Estimates, from a fitted model

For each compound: ML-estimated volume per atom [Å³]; ML-estimated volume modulus [gigapascals]
Cs1 H1 O3 Os1 = 16.71 34.1
B2 Cs1 H10 Li1 N2 = 11.08 13.1
EuLa6PtI12 = 40.6 21.7
Fe1 Ge2 N4 Tb2 = 13.59 140
Li3 O8 Sm1 V2 = 12.29 75
KGdO2 = 16.69 80
Ba2O21S2Ta6 (C2/m) = 14.36 105
Br13 Ir2 Li2 Mn1 Na3 = 26.8 19.8
Ba2NiO6Te0.99V0.01 = 13.78 104
H9ErN3I0.75Br2.25 = 14.63 19.5
K3CrC6N1.2Sb4.8 = 24.7 24.6
tetragonal Ba1 C8 N8 Ni2 Rb2 (P4/mmm, no. 123) = 18.41 28.7
Yb1.5Ca3.5Au4 (Pnma) = 26.1 51
Mn2 Na6 O16 S1 Tb4 = 12.87 99
Gd1 O8 Sb2 Tb1 = 13.30 148
Sc0.4Zr0.5F3.6 = 13.62 61